CsPaO3 [Pm-3m], (1 0 0) face | ML-r2SCAN+rVV10 | IP 4.1 eV